Learned estimates of DFT results for real and hypothetical materials (not calculations):

[ML-r2SCAN meta-GGA] TbTaS4 in C2/c, at 300 K: 100 × τ_4ph⁻¹/τ_total⁻¹ for heat-carrying modes = 7
[ML-r2SCAN meta-GGA] tetragonal SiHg4Mo2Se11 in I-4m2, tetragonal: cohesive energy Ec = 2.8 eV atom⁻¹
[ML-r2SCAN meta-GGA] trigonal Fe6Ge2B in P-3m1, trigonal: imaginary part of the dielectric function at 633 nm = 20
[ML-r2SCAN + spin-orbit coupling] Y2BiInO7 in P-1: VB spin-splitting coefficient α = 0.000 eV Å
[ML-r2SCAN meta-GGA] monoclinic Zr3Cu4Al2 in C2/m, monoclinic: ⟨ε2^inter⟩ (800–2500 nm) = 35
[ML-r2SCAN meta-GGA] BaAlGa2Sn in Imm2: Debye temperature θD = 238 K
[ML-r2SCAN meta-GGA] Sr2Zn4AlGe3 in P-4m2: product of electrical resistivity ρ and carrier mean free path λ = 26 ×10⁻¹⁶ Ω m²
[ML-r2SCAN+rVV10] Ba2Ca2P2O in I4/mmm, at 300 K: median vg (heat carriers) = 2.7 km s⁻¹
[ML-r2SCAN and HSE06] CaH2 in Pnma: highest polar longitudinal optical phonon frequency = 1250 cm^-1
[ML-r2SCAN meta-GGA] monoclinic SrNb3O7N in Cm, monoclinic: cohesive energy Ec = 6.6 eV atom⁻¹
[ML-r2SCAN meta-GGA] tetragonal LuAsPbO5 in I41/amd, tetragonal: highest longitudinal-optic mode frequency at the Brillouin zone centre = 873 cm^-1
[ML-HSE06 hybrid DFT] monoclinic Lu2Bi2Ti3O12 in Cm, monoclinic: refr. index = 2.3
[ML-r2SCAN meta-GGA] trigonal LaAuZnP2 in P3m1, trigonal: estimated lowest direct energy gap with spin–orbit effects = 0.5 eV
[ML-r2SCAN+rVV10] Cs2P2Se6 in Immm: estimated lowest direct energy gap with spin–orbit effects = 1.4 eV
[ML-r2SCAN and HSE06] SrCu3O4 in Cmmm: highest polar longitudinal optical phonon frequency = 674 cm^-1
[ML-r2SCAN shifted to the HSE06 gap] SrGa8Sb3As5 in Cm: refractive index n (λ → ∞) = 3.6